Approximate values from a learned model for real and hypothetical materials (not first-principles results).

trigonal BaSrPIrF₄ (0001) surface in P3̄ / ML-r²SCAN / scalar surface stress ½ Tr f (positive if tensile): 0.37 N/m
triclinic Cs₂Ga₅GeSe₆O₂ in P1̄ / ML-r²SCAN / vibrational zero-point energy: 33.1 meV/atom
interface of In₀.₂₅Al₀.₃₇₅Ga₀.₃₇₅As with In₀.₁₈₇₅Al₀.₈₁₂₅As grown on InP(001) / ML-HSE06 with spin–orbit coupling / estimated band gap of In₀.₁₈₇₅Al₀.₈₁₂₅As: 1.74 eV
monoclinic Hf₂Ti₃P₂ in C2/m / ML-r2SCAN+rVV10 / E_coh: 6.01 eV atom⁻¹